Estimated by a model fitted to DFT

| crystal | theory | remark | ideal work of separation [J/m²] |
|---|---|---|---|
| cubic Nb$_3$Au (111)/trigonal Sb$_2$Te (0001) | estimated r²SCAN+rVV10 | - | 2.36 |
| cubic Ir$_2$P (110)/rhombohedral Bi$_2$Te$_3$ (0001) | estimated r²SCAN+rVV10 | this method failed a lab check: work of separation | 1.21 |
| cubic ZrB$_{12}$ (100)/orthorhombic NiSi (001) | estimated r²SCAN+rVV10 | - | 3.29 |
| cubic NbIr$_3$ (100)/cubic Mo (100) | estimated r²SCAN+rVV10 | - | 5.48 |
| hexagonal Pm (0001)/tetragonal Co$_2$B (211) | estimated r²SCAN+rVV10 | - | 3.6 |
| tetragonal PdHg (111)/rhombohedral KDyS$_2$ (0001) | estimated r²SCAN+rVV10 | this method failed a lab check: work of separation | 0.45 |
| Pm-3m MgAg(110) on P63/mmc Pm(0001) | estimated r²SCAN+rVV10 | - | 2.02 |
| cubic TiRe (110)/cubic CoSi (110) | estimated r²SCAN+rVV10 | - | 4.93 |
| trigonal ZrTe$_2$ (0001)/orthorhombic Ag$_3$PSe$_4$ (010) | estimated r²SCAN+rVV10 | this method failed a lab check: work of separation | 0.29 |
| cubic Au (100)/orthorhombic ZnAs (001) | estimated r²SCAN+rVV10 | this method failed a lab check: work of separation | 1.55 |
| cubic ZrW$_2$ (110)/tetragonal Mo$_2$B (101) | estimated r²SCAN+rVV10 | - | 6.65 |
| hexagonal Ti$_2$InN (0001)/rhombohedral GeTe (11$\bar{2}$0) | estimated r²SCAN+rVV10 | this method failed a lab check: work of separation | 2.82 |